A fitted model's guesses (not simulated directly)

TiAl in contact with 6H-SiC(0001) | ML-r²SCAN | energy per unit interface area: 0.76 J/m2
BiCuPtS3 (P212121), Cu and Pt on each other's sites, charge: 0 | ML-r²SCAN | ΔE for site exchange of a nearby atom pair: 0.91 eV